CuAlSe2 (I-42d), F on Se's site, in the growth that favours it most by ML-r2SCAN with HSE06 band edges (remark: further charges may be stable) → formation energy at the VBM for charge state +1 1.16 eV
Sc₃GaO₆ (R3̄), Fe incorporated on the Sc sublattice, under the most favorable growth conditions for the defect by ML-r2SCAN with HSE06 band edges (remark: further charges may be stable) → formation energy at the VBM for charge state +1 -0.64 eV
B1 aluminum nitride, O incorporated on the N sublattice, under the most favorable growth conditions for the defect by ML-r2SCAN with HSE06 band edges (remark: further charges may be stable) → formation energy at the VBM for charge state +1 -2.32 eV
Li2CaGeO4 (I-42m), Th on Ca's site, in the growth that favours it most by ML-r2SCAN with HSE06 band edges (remark: further charges may be stable) → formation energy at the VBM for charge state +1 -1.40 eV
BaNdGaO₄ (P2₁2₁2₁), Si incorporated on the Ga sublattice, under the most favorable growth conditions for the defect by ML-r2SCAN with HSE06 band edges (remark: further charges may be stable) → formation energy at the VBM for charge state +1 -2.99 eV
SrLaGa₃O₇ (Cmm2), Eu incorporated on the La sublattice, under the most favorable growth conditions for the defect by ML-r2SCAN with HSE06 band edges (remark: further charges may be stable) → formation energy at the VBM for charge state +1 -0.74 eV
Hf₃Ni₃Bi₄ (I4̄3d), native Hf interstitial, under the most favorable growth conditions for the defect by ML-r2SCAN+rVV10 with HSE06 band edges (remark: further charges may be stable) → formation energy at the VBM for charge state +1 4.31 eV
Li₂CdSnSe₃S (Cm), Ni incorporated on the Sn sublattice, under the most favorable growth conditions for the defect by ML-r2SCAN with HSE06 band edges (remark: further charges may be stable) → formation energy at the VBM for charge state +1 1.54 eV